Estimates for ideal, clean interfaces

ML-estimated r²SCAN+rVV10 run on Sm2O2S(0001) [P-3m1] on top of TlInTe2(110) [I4/mcm] finished: work of separation = 0.44 J/m²
ML-estimated r²SCAN+rVV10 run on MoS2(0001) [R3m] on top of NaBiO3(0001) [R-3] finished: work of separation = 0.32 J/m²
ML-estimated r²SCAN+rVV10 run on Ba5Nb4O15(0001) [P-3m1] on top of ZnGa2O4(111) [Fd-3m] finished: work of separation = 2.08 J/m²
ML-estimated r²SCAN+rVV10 run on PdTe(0001) [P63/mmc] on top of TlAgTe(001) [Pnma] (remark: this method failed a lab check: work of separation) finished: work of separation = 1.07 J/m²
ML-estimated r²SCAN+rVV10 run on ThN(100) [Fm-3m] on top of SrHg(100) [Pm-3m] finished: work of separation = 1.52 J/m²
ML-estimated r²SCAN+rVV10 run on NiMnSb(110) [F-43m] on top of SiC(100) [F-43m] (remark: this method failed a lab check: work of separation) finished: work of separation = 3.31 J/m²
ML-estimated r²SCAN+rVV10 run on YSi(001) [Cmcm] on top of LiPd(10-10) [P-6m2] finished: work of separation = 3.01 J/m²
ML-estimated r²SCAN+rVV10 run on SnO(001) [P4/nmm] on top of YI3(0001) [R-3] finished: work of separation = 0.2 J/m²
ML-estimated r²SCAN+rVV10 run on SnF4(001) [I4/mmm] on top of LaN(100) [Fm-3m] finished: work of separation = 1.07 J/m²
ML-estimated r²SCAN+rVV10 run on Cu3Sn(100) [Pmmn] on top of PbTe(111) [Fm-3m] (remark: this method failed a lab check: work of separation) finished: work of separation = 0.65 J/m²
ML-estimated r²SCAN+rVV10 run on Ti3Se4(10-10) [P63/m] on top of Ti5Si3(10-10) [P63/mcm] finished: work of separation = 2.62 J/m²
ML-estimated r²SCAN+rVV10 run on Fd-3m TiW(111) [bcc (111)] on P42/mnm ZnF2(100) (remark: this method failed a lab check: work of separation) finished: work of separation = 2.54 J/m²
ML-estimated r²SCAN+rVV10 run on ZnO2H2(001) [P212121] on top of CdUO4(010) [Cmmm] finished: work of separation = 0.73 J/m²
ML-estimated r²SCAN+rVV10 run on Pd2Si(11-21) [P-62m] on top of RuB2(001) [Pmmn] finished: work of separation = 3.53 J/m²
ML-estimated r²SCAN+rVV10 run on CdP2(010) [Pna21] on top of SiO2(001) [P41212] finished: work of separation = 1.85 J/m²
ML-estimated r²SCAN+rVV10 run on P63mc ZnO(11-20) on F-43m SiGe(110) finished: work of separation = 2 J/m²
ML-estimated r²SCAN+rVV10 run on LuMg(100) [Pm-3m] on top of Ge(100) [Fd-3m] (remark: this method failed a lab check: work of separation) finished: work of separation = 2.68 J/m²
ML-estimated r²SCAN+rVV10 run on C2/c Y2SiO5(10-1) on R-3m Sr2NI(0001) finished: work of separation = 0.38 J/m²
ML-estimated r²SCAN+rVV10 run on Fm-3m LiH(100) on I4/mmm La2O2Te(103) finished: work of separation = 0.44 J/m²
ML-estimated r²SCAN+rVV10 run on Pnma PtSi(101) on Cmcm HfGe2(021) finished: work of separation = 2.35 J/m²
ML-estimated r²SCAN+rVV10 run on Fm-3m Pd(111) on R-3m Y2C(0001) finished: work of separation = 4.35 J/m²
ML-estimated r²SCAN+rVV10 run on Ir2Si(001) [Pnma] on top of Ta2N(10-10) [P-31m] finished: work of separation = 4.18 J/m²
ML-estimated r²SCAN+rVV10 run on WSi2(110) [I4/mmm] on top of SnSe2(0001) [P-3m1] (remark: this method failed a lab check: work of separation) finished: work of separation = 1.16 J/m²
ML-estimated r²SCAN+rVV10 run on SiGe(110) [F-43m] on top of CaCd2Sb2(0001) [P-3m1] finished: work of separation = 1.06 J/m²
ML-estimated r²SCAN+rVV10 run on Cmcm YSi(010) on Fd-3m LiGa(110) finished: work of separation = 1.56 J/m²
ML-estimated r²SCAN+rVV10 run on P4/mmm FePt(001) on Pnma Ni3B(011) finished: work of separation = 4.33 J/m²
ML-estimated r²SCAN+rVV10 run on Mg2NF(101) [I41/amd] on top of PbS(111) [Fm-3m] finished: work of separation = 0.46 J/m²
ML-estimated r²SCAN+rVV10 run on NiAl(111) [Pm-3m] on top of HfTe2(0001) [P-3m1] finished: work of separation = 1.46 J/m²
ML-estimated r²SCAN+rVV10 run on GeSe(100) [Pnma] on top of InN(10-10) [P63mc] finished: work of separation = 1.27 J/m²
ML-estimated r²SCAN+rVV10 run on Ir(100) [Fm-3m] on top of PrCd(100) [Pm-3m] finished: work of separation = 4.74 J/m²
ML-estimated r²SCAN+rVV10 run on Ti2AlN(0001) [P63/mmc] on top of YRh2(110) [Fd-3m] finished: work of separation = 4.6 J/m²
ML-estimated r²SCAN+rVV10 run on ScPt(110) [Pm-3m] on top of HfSiO4(101) [I41/amd] (remark: this method failed a lab check: work of separation) finished: work of separation = 2.24 J/m²